Surrogate-model predictions

ML-predicted r2SCAN+rVV10 predicts that the Ru(0001)/V-terminated V3Si(001) (A15 structure) interface (remark: this method has passed no lab check, and failed one on pairs that react) has a work of separation of 5.11 J/m².
ML-predicted r2SCAN+rVV10 predicts that P63/mmc AlTi4N3(0001) on F-43m AlP(111)A (remark: this method failed a lab check: work of separation) has a work of separation of 3.04 J/m².
ML-predicted r2SCAN+rVV10 predicts that cubic ThRh3(110) on cubic BeS(110) (remark: this method failed a lab check: work of separation) has a work of separation of 1.82 J/m².
ML-predicted r2SCAN+rVV10 predicts that rhombohedral Te4O9(0001) on SnSe(100) [Pnma] has a work of separation of 0.37 J/m².
ML-predicted r2SCAN+rVV10 predicts that orthorhombic ZrSi(001) on monoclinic ScTaO4(010) (remark: this method failed a lab check: work of separation) has a work of separation of 1.16 J/m².
ML-predicted r2SCAN+rVV10 predicts that orthorhombic SrZrO3(010) on cubic MgO(100) has a work of separation of 2.02 J/m².
ML-predicted r2SCAN+rVV10 predicts that Fm-3m YB12(111) on Fm-3m K2S(111) (remark: this method failed a lab check: work of separation) has a work of separation of 0.47 J/m².
ML-predicted r2SCAN+rVV10 predicts that Fd-3m YNi2(110) on R-3m PtCoO2(0001) has a work of separation of 5.74 J/m².